Values estimated by a neural network for known or invented materials (not calculations)

MgCdGe₂As₄ [#82], C_As
functional: ML-DD-RSH-CAM
remark: further charges may be stable
trap level Et − Ev (0/1−): 0.00 eV

VRe intermetallic [#164], (10-11) surface plane
functional: ML-r²SCAN
vacuum work function: 4.20 eV

Cr₃AsP₂O₁₂ [#62]
functional: ML-r²SCAN+U
hole effective mass: 6.4 m₀

CrMn₃Ir₃Pt intermetallic [#115]
functional: ML-r²SCAN
formation energy per atom: -0.40 eV/atom

Mg₅Ni₁₀Se₃O₁₂(010) surface [#2], from the bulk band edges
functional: ML-HSE
E_vac − E_VBM: 4.88 eV

amorphous Si₂₂.₄Ta₉Al₃.₁O₅₂.₄N₁₃.₁
functional: an ML model of a learned potential
density: 3.85 g/cm3

ML PdSe₂ contacted by Re(10-10)
functional: ML-r²SCAN+rVV10
unrelaxed work of adhesion: 5.24 J/m²

amorphous germanium-tellurium (34 at.% Ge and 66 at.% Te)
functional: ML-r²SCAN with HSE06's shift
remark: a learned potential made the glass; this method failed a lab check
estimated Tauc band gap: 0.44 eV

amorphous La₁₅.₅Si₁₁.₈Y₁₁Ti₂.₄O₄₀.₈N₁₈.₃
functional: an ML model of a learned potential
density: 5.03 g/cm3

InSiPO₆ [#163], v_O (q = 0), O-rich
functional: ML-HSE
formation enthalpy: 4.93 eV

a-HfO₂ with a PdW overlayer
functional: ML-r²SCAN
remark: a learned potential made the glass; this method failed a lab check
effective metal work function: 4.29 eV

a-ZrO₂ with a crystalline TaMo overlayer, with 2 interfacial O atoms per nm²
functional: ML-r²SCAN
remark: a learned potential made the glass; this method failed a lab check
effective metal work function: 3.86 eV

nickel-niobium-silicon-boron glass (53 at.% Ni, 27 at.% Nb, 3 at.% Si and 17 at.% B)
functional: ML-r²SCAN
remark: a learned potential made the glass
density: 8.31 g/cm3

a-ZrO₂ with a largely disordered Zn₃Ir overlayer, with 4.5 interfacial O atoms per nm²
functional: ML-r²SCAN
remark: a learned potential made the glass
unrelaxed W_sep: 3.07 J/m²

CrAsP(111) surface [#12]
functional: ML-r²SCAN
vacuum work function: 4.73 eV

Fm-3m NiSi2(111) on Im-3m Ra(110)
functional: ML-r²SCAN+rVV10
remark: this method failed a lab check
ideal work of separation (W_sep): 1.64 J/m²